Calculated results with some random noise added

| crystal | case | theory | remark | result |
|---|---|---|---|---|
| 3C-carborundum | chlorine hopping between interstitial positions, q=-1 | approximate HSE06 | At the lowest form or the saddle a carrier is only weakly bound, and spreads over much of the supercell | migration barrier (in all three dimensions) 1.65 eV |
| zinc-blende cadmium(II) telluride | beryllium hopping between interstitial positions, q=+2 | approximate HSE06 | - | migration barrier (in all three dimensions) 0.88 eV |
| hexagonal boron nitride | calcium hopping between interstitial positions, q=+2 | approximate HSE06 | - | migration barrier (within the (0 0 1) plane) 0.31 eV |